Cs4ZnP2 in R-3m, at 300 K
functional: ML-r²SCAN+rVV10
constant-volume heat capacity: 1.0 MJ/(m³ K)

tetragonal MnZr$_{2}$Y in #99
functional: ML-r2SCAN meta-GGA
ε$_{2}$^inter(1.25 eV): 34

monoclinic Sn$_{2}$PtSr$_{8}$O$_{14}$ in #5
functional: ML-r2SCAN meta-GGA
max. e31,f (clamped film): 0.27 C/m²

rhombohedral BeMgAsH in #166
functional: ML-r²SCAN shifted to the HSE06 gap
ordinary refractive index at 589 nm: 2.9